crystal; symmetry; case; theory; remark; result
C3Al in contact with a-HfO2; -; -; ML-r2SCAN meta-GGA; "a learned potential made the glass; this method failed a lab check"; eWF 3.7 eV
RbMnZrF7; Cmcm; -; ML-HSE06 hybrid DFT; -; predicted electronic band gap 5.9 eV
junction between CdSe and In0.125Ga0.875As0.8125P0.1875, strained to In0.3125Al0.25Ga0.4375As (110); -; -; ML-HSE06 + spin-orbit coupling; this method failed a lab check; band offset VBM(CdSe) − VBM(In0.125Ga0.875As0.8125P0.1875) -0.6 eV
BiNbO4; C2/c; -; ML-r2SCANh; -; predicted electronic band gap 3.8 eV
K3CaIrSeO9; R-3; (2-1-13) surface; ML-DFT (PBEsol); -; surface energy γ 0.5 J/m^2
Co9Sn4SbTe14(0001) surface; R3m; -; ML-r2SCAN+rVV10; -; work function Φ 4.6 eV
Ba2CoGe2O7; P-421m; (101) surface; ML-r2SCAN meta-GGA; -; ionization energy 3.9 eV
LiCu2PSe4; Pc; -; ML-r2SCAN+rVV10; -; valence-band hole effective mass 1.0 m_0
SbOF3(0 0 1) surface; P-1; from the bulk band edges; ML-r2SCAN+rVV10; -; ionization energy 10.3 eV
junction between Si0.09375Ge0.90625 and Si0.625Ge0.34375Sn0.03125, strained to Si0.25Ge0.75 (001); -; -; ML-HSE06 + spin-orbit coupling; this method failed a lab check; band offset CBM(Si0.625Ge0.34375Sn0.03125) − CBM(Ge0.90625Si0.09375) -0.4 eV
Pd(100)–monolayer PtS2 interface; -; -; ML-r2SCAN+rVV10 with HSE06 band edges; this method failed a lab check; Schottky barrier to the conduction band 1.2 eV
Mo5SnGe2; I4/mcm; -; ML-r2SCAN meta-GGA; -; formation enthalpy 0.0 eV per atom
Zr9Ti5V8C18; Pm; -; ML-r2SCAN meta-GGA; -; predicted electronic band gap 0.0 eV
CdBePBr; C2; -; ML-r2SCAN meta-GGA; -; ion-clamped dielectric constant (r²SCAN) 5.8
Fm-3m Pb(110) on Pca21 CoAsS(100), fit 4; -; -; ML-r2SCAN+rVV10 with HSE06 band edges; this method failed a lab check; Schottky barrier to the conduction band 0.8 eV
CoSnGe2Pt2; I4; -; ML-r2SCAN meta-GGA; -; formation enthalpy -0.3 eV per atom
MgGaNiO3; Pna21; at 300 K; ML-r2SCAN meta-GGA; -; phonon thermal conductivity of the isotopically pure crystal 10 W/(m·K)
Rb3NaGd8Rh4S16; P-1; -; ML-HSE06 hybrid DFT; -; predicted electronic band gap 0.8 eV
BaBe3SiN4; I4_1/a; nitrogen vacancy; ML-DD-RSH-CAM; further charges may be stable; (0/−) level relative to the valence band maximum 4.3 eV
amorphous Hf77Al23 oxynitride with 48% N; -; -; ML-r2SCAN+rVV10; a learned potential made the glass; mass density (ρ) 8.9 g cm⁻³
NaAgAl2Te4; I-4; -; ML-HSE06 hybrid DFT; -; predicted electronic band gap 2.6 eV
Al3Hf in contact with a-ZrO2, with 4.5 O/nm² at the interface; -; -; ML-r2SCAN meta-GGA; a learned potential made the glass; work per unit area to separate the interface without relaxation 3.2 J/m^2
SrMo2O7(0 1 -1) surface; P1; -; ML-r2SCAN meta-GGA; -; surface energy γ 0.4 J/m^2
Sc3Pt2Fe4(0 0 1) surface; P-1; -; ML-r2SCAN meta-GGA; -; carbon adsorption energy calculated with the r²SCAN functional 1.4 eV